Output of a DFT surrogate for real and hypothetical materials (not simulated directly):

LaAlCu2O2Se2 [P4mm] by ML-DFT-r2SCAN → in-plane (ab) electron effective mass 0.28 m0
Rb6Ti10O23 [P-62m] by ML-DFT-r2SCAN → in-plane (ab) electron effective mass 9 m0
Ag2CuSbS4 [I-42m] by ML-DFT-r2SCAN → in-plane (ab) electron effective mass 0.11 m0
MnGe2O4 [P42/mbc] by ML-DFT-r2SCAN → in-plane (ab) electron effective mass 0.7 m0
Ba2CrWO6 [I4/mmm] by ML-r2SCAN+U → in-plane (ab) electron effective mass 1.2 m0
K2SiCl4F2 [I4/mmm] by ML-DFT-r2SCAN → in-plane (ab) electron effective mass 0.6 m0
PbCu2GeO6 [R3] by ML-r2SCAN+U → in-plane (ab) electron effective mass 0.4 m0
Ra3As2S8 [P-3m1] by ML-r2SCAN+rVV10 → in-plane (ab) electron effective mass 0.4 m0
AlInAs3H3O9 [I-4] by ML-DFT-r2SCAN → in-plane (ab) electron effective mass 1.4 m0
Bi2Sn3(VO4)6 [R3] by ML-DFT-r2SCAN → in-plane (ab) electron effective mass 5 m0
LaGeMoO6 [P312] by ML-r2SCAN+U → in-plane (ab) electron effective mass 5 m0
CaHgBe2Se4 [I-42m] by ML-DFT-r2SCAN → in-plane (ab) electron effective mass 0.3 m0
BiCrF6 [P-31c] by ML-r2SCAN+U → in-plane (ab) electron effective mass 2.3 m0
SnP2Se3S3 [R3] by ML-r2SCAN+rVV10 → in-plane (ab) electron effective mass 0.28 m0
K2PbCl2F4 [I4/mmm] by ML-r2SCAN+rVV10 → in-plane (ab) electron effective mass 1.1 m0
Rb2CdPuTe4 [I-42m] by ML-r2SCAN+rVV10 → in-plane (ab) electron effective mass 7 m0